Note: every value here is a machine-learned estimate of the named method's result; none was calculated or measured. Some random noise has been added.

This section concerns TaN-ended TaN(11-21) (ε-TaN structure) covered first with 8.6 atoms/nm² of N and then with Tl(0001) (remark: this method has passed no lab check, and failed one on pairs that react), whose relaxed separation work in ML-predicted r2SCAN+rVV10 is 0.9 J/m2.
Method: ML-predicted HSE06; property: neutral-pair binding energy (positive when the pair is more stable than its separate neutral parts); structure: one Pt atom in an interstitial position trapped at a single Si vacancy in zircon, ZrSiO4; value: 10.8 eV.
The ML-predicted r2SCAN functional places the segregation energy (best interface site versus semiconductor bulk, negative values favour pile-up) for one Sb atom in place of a host Si atom at an interface site in the Cr3Ga (relaxed from COD 1524415)/Si(110) stack (remark: an idealized interface) at -0.84 eV.
Modelling a defect pair in HfO2 (Pca21) with Pd occupying one Hf site next to one Ba atom in place of a host Hf atom with ML-predicted HSE06, one finds that the binding energy (neutral pair relative to its separate neutral parts, positive if bound) is about 1.0 eV.
In the case of amorphous SnO2 on Si(001) with Zn at an interstitial site at the interface (remark: an idealized interface; a learned potential made the glass), the interfacial segregation energy (energy at the preferred interface site, taking the semiconductor interior as zero) from ML-predicted r2SCAN is about -2.6 eV.
The ML-predicted r2SCAN result for the segregation energy (energy change on moving the dopant from inside the semiconductor to its most stable interface site) of P on a host lattice site sitting between the Mo film and the Ge(110) surface (remark: an idealized interface) is -2.1 eV.
Property: binding energy (separated minus paired, all defects neutral); system: a pair of adjacent defects in germanium comprising Mn at a site normally held by Ge and substitutional Re; ML-predicted HSE06 value: 2.07 eV.
The neutral-pair binding energy (positive when the pair is more stable than its separate neutral parts) for a single Ag interstitial paired with La at a site normally held by Ge at nearest-neighbour distance in SiGe, ordered as zinc blende (the real alloy is random), according to ML-predicted HSE06, is 2.5 eV.
In the ML-predicted HSE06 description of the first-neighbour pair formed by the Sr-on-Ce substitution and a vacancy on the Ce sublattice in fluorite CeO2, the binding energy (separated minus paired, all defects neutral) is -0.9 eV.
Entry for an extra Zr atom between lattice sites at the buried interface of Ni5Ga3-covered Si(001) (remark: an idealized interface): ML-predicted r2SCAN interfacial segregation energy = -2.60 eV.
Density functional theory with ML-predicted r2SCAN+rVV10 puts the work of separation for the W(110)/rhombohedral trifluoride-type AlF3(01-12) interface after the addition of 8.3 atoms/nm² of Cl (remark: this method failed a lab check: a work of adhesion's change between two substrates) at 0.3 J/m2.
For an overlayer of Ca(111) on Al-ended V2AlC(0001) (211 MAX structure) with 4.3 atoms of O per square nanometre at the buried interface (remark: not checked against measurements), we find the ML-predicted r2SCAN work of separation (relaxed, with the impurity staying on whichever surface gives the lower energy) to be about 1.34 J/m².
For a system consisting of the Hf(0001)/Hf-ended aluminium diboride-type HfB2(0001) interface after the addition of a sheet density of 6.7e14 N atoms per cm² (remark: this method has passed no lab check, and failed one on pairs that react), the ML-predicted r2SCAN+rVV10 work of separation is 4.5 J/m².
